formula & theory & estimated band gap E_g of the first layer [eV] \\
\hline
junction between Zn0.8125Mg0.1875Te and AlAs0.3125Sb0.6875, strained to In0.625Al0.375As (001) & ML-HSE06 with spin–orbit coupling & 1.97 \\
In0.125Al0.875As/In0.25Al0.75As on Ge(110) & ML-HSE06 with spin–orbit coupling & 1.78 \\
junction between Si0.09375Ge0.90625 and Si0.875Ge0.125, strained to Si0.75Ge0.25 (001) & ML-HSE06 with spin–orbit coupling & 0.63 \\
Zn0.8125Mg0.1875Se/In0.4375Al0.5625As on InP(001) & ML-HSE06 with spin–orbit coupling & 2.16 \\
In0.625Al0.375As0.4375Sb0.5625/InAs on GaSb(001) & ML-HSE06 with spin–orbit coupling & 0.75 \\
junction between Si0.40625Ge0.59375 and Si0.03125Ge0.96875, strained to Si0.875Ge0.125 (001) & ML-HSE06 with spin–orbit coupling & 0.78 \\
junction between In0.5625Ga0.4375P and Hg0.4375Zn0.5625Se0.8125Te0.1875, strained to InP (001) & ML-HSE06 with spin–orbit coupling & 1.38 \\
MgSe0.625Te0.375/AlAs0.0625Sb0.9375 on GaSb(110) & ML-HSE06 with spin–orbit coupling & 2.89 \\
junction between GaAs0.4375Sb0.5625 and In0.5Ga0.5As, strained to GaAs0.25Sb0.75 (001) & ML-HSE06 with spin–orbit coupling & 0.513 \\
junction between Si0.90625Ge0.09375 and In0.375Al0.625As0.125P0.875, strained to Ge (110) & ML-HSE06 with spin–orbit coupling & 0.91 \\
junction between In0.125Al0.5625Ga0.3125N and Cd0.0625Zn0.9375O, strained to GaN (0001) & ML-HSE06 with spin–orbit coupling & 3.59 \\
GaAs0.5Sb0.5/Al0.6875Ga0.3125As on AlAs(001) & ML-HSE06 with spin–orbit coupling & 0.85 \\
junction between Si0.625Ge0.375 and Si0.3125Ge0.6875, strained to Ge (001) & ML-HSE06 with spin–orbit coupling & 0.60 \\
ZnS0.875Te0.125/ZnS0.625Se0.375 on Zn0.9375Cd0.0625S(110) & ML-HSE06 with spin–orbit coupling & 2.68 \\
In0.375Ga0.625Sb/In0.8125Ga0.1875As0.5P0.5 on AlSb(001) & ML-HSE06 with spin–orbit coupling & 0.300 \\
junction between ZnS0.1875Te0.8125 and GaAs0.3125Sb0.6875, strained to InP (001) & ML-HSE06 with spin–orbit coupling & 1.83 \\
junction between Al0.375Ga0.625As0.75P0.25 and AlAs0.4375Sb0.5625, strained to InP (001) & ML-HSE06 with spin–orbit coupling & 1.25 \\
junction between In0.4375Ga0.5625As0.9375Sb0.0625 and In0.25Al0.5625Ga0.1875As, strained to InSb (001) & ML-HSE06 with spin–orbit coupling & 0.075 \\
junction between GaAs0.75P0.25 and Al0.1875Ga0.8125P, strained to AlAs0.75P0.25 (001) & ML-HSE06 with spin–orbit coupling & 1.62 \\
junction between InAs0.875P0.125 and In0.8125Al0.1875P0.625Sb0.375, strained to InP (001) & ML-HSE06 with spin–orbit coupling & 0.446 \\
junction between Mg0.1875Zn0.8125O and In0.0625Ga0.9375N, strained to GaN (0001) & ML-HSE06 with spin–orbit coupling & 2.89 \\
InAs/Al0.25Ga0.75Sb on CdS0.125Se0.875(110) & ML-HSE06 with spin–orbit coupling & 0.285 \\
junction between In0.625Ga0.375P and Hg0.375Zn0.1875Cd0.3125Mg0.125Se, strained to GaAs (001) & ML-HSE06 with spin–orbit coupling & 1.76 \\
In0.6875Ga0.3125As/Hg0.375Cd0.625S0.625Te0.375 on AlSb(001) & ML-HSE06 with spin–orbit coupling & 0.186 \\